According to ML-r2SCAN+U, Sr₃Fe₃NbC₂O₁₄ (P321, #150) has a formation energy of -2.37 eV per atom.

At the ML-r2SCAN level, V3Cu8Ni6Rh4 (P21/c) shows a formation energy of -0.12 eV per atom.

According to ML-r2SCAN, LaZrPd₂Sn₂ (P4/n, #85) has a formation energy of -0.84 eV per atom.

According to ML-HSE06, Mg₂CoSiZn₂ (C2/m, #12) has a formation energy of -0.17 eV per atom.

According to ML-r2SCAN+U, Co₂Ge₃O₈ (C2/m, #12) has a formation energy of -1.70 eV per atom.

According to ML-r2SCAN, Ti12RhIn3 (P4/mmm) has a formation energy of -0.23 eV per atom.

At the ML-r2SCAN level, Mg₂Mn (Cmcm, #63) shows a formation energy of 0.09 eV per atom.

At the ML-r2SCAN+rVV10 level, Ba₅Sb₈S₁₇ (C2/c, #15) shows a formation energy of -1.10 eV per atom.